ML estimates for materials that may not exist.

the a-SiO₂/a-HfO₂ heterostructure with a ternary oxide interlayer of 75 cation% V and 25 cation% Mo was studied in ML-r2SCAN meta-GGA (remark: a learned potential made the glass; this method failed a lab check; the HfO2 is largely crystalline), where its threshold-voltage change (ΔVTH) equals -0.239 V.

the a-SiO₂/a-HfO₂ heterostructure with a ternary oxide interlayer of 75 cation% Ta and 25 cation% Rb was studied in ML-r2SCAN meta-GGA (remark: a learned potential made the glass; this method failed a lab check; the HfO2 is largely crystalline), where its threshold-voltage change (ΔVTH) equals -0.809 V.

Within ML-r2SCAN meta-GGA, the a-SiO₂/a-HfO₂ heterostructure with a ternary oxide interlayer of 50 cation% Ce and 50 cation% Nb (remark: a learned potential made the glass; this method failed a lab check; the HfO2 is largely crystalline) is found to have a threshold-voltage change (ΔVTH) of -0.437 V.

the a-SiO₂/a-HfO₂ heterostructure with a ternary oxide interlayer of 75 cation% Ra and 25 cation% Y was studied in ML-r2SCAN meta-GGA (remark: a learned potential made the glass; this method failed a lab check; the HfO2 is largely crystalline), where its threshold-voltage change (ΔVTH) equals -0.968 V.

the a-SiO₂/a-HfO₂ heterostructure with a ternary oxide interlayer of 50 cation% Sc and 50 cation% Gd was studied in ML-r2SCAN meta-GGA (remark: a learned potential made the glass; this method failed a lab check; the HfO2 is largely crystalline), where its threshold-voltage change (ΔVTH) equals -0.294 V.

the a-SiO₂/a-HfO₂ heterostructure with a ternary oxide interlayer of 50 cation% Ba and 50 cation% Mo was studied in ML-r2SCAN meta-GGA (remark: a learned potential made the glass; this method failed a lab check; the HfO2 is largely crystalline), where its threshold-voltage change (ΔVTH) equals -0.851 V.

Within ML-r2SCAN meta-GGA, the a-SiO₂/a-HfO₂ heterostructure with a ternary oxide interlayer of 75 cation% Dy and 25 cation% Lu (remark: a learned potential made the glass; this method failed a lab check; the HfO2 is largely crystalline) is found to have a threshold-voltage change (ΔVTH) of -0.346 V.

the a-SiO₂/a-HfO₂ heterostructure with a ternary oxide interlayer of 75 cation% Nb and 25 cation% Eu was studied in ML-r2SCAN meta-GGA (remark: a learned potential made the glass; this method failed a lab check; the HfO2 is largely crystalline), where its threshold-voltage change (ΔVTH) equals -0.209 V.

the a-SiO₂/a-HfO₂ heterostructure with a ternary oxide interlayer of 50 cation% Sr and 50 cation% Tl was studied in ML-r2SCAN meta-GGA (remark: a learned potential made the glass; this method failed a lab check; the HfO2 is largely crystalline), where its threshold-voltage change (ΔVTH) equals -1.177 V.

the a-SiO₂/a-HfO₂ heterostructure with a ternary oxide interlayer of 50 cation% Ta and 50 cation% Nb was studied in ML-r2SCAN meta-GGA (remark: a learned potential made the glass; this method failed a lab check; the HfO2 is largely crystalline), where its threshold-voltage change (ΔVTH) equals -0.222 V.

Within ML-r2SCAN meta-GGA, the a-SiO₂/a-HfO₂ heterostructure with a ternary oxide interlayer of 75 cation% Th and 25 cation% B (remark: a learned potential made the glass; this method failed a lab check; the HfO2 is largely crystalline) is found to have a threshold-voltage change (ΔVTH) of -0.379 V.

the a-SiO₂/a-HfO₂ heterostructure with a ternary oxide interlayer of 50 cation% Lu and 50 cation% Mg was studied in ML-r2SCAN meta-GGA (remark: a learned potential made the glass; this method failed a lab check; the HfO2 is largely crystalline), where its threshold-voltage change (ΔVTH) equals -0.292 V.